Neural-network predictions:

At the ML-r2SCAN meta-GGA level, Ni3CuSn in Pmmn shows a Poisson's ratio of 0.360.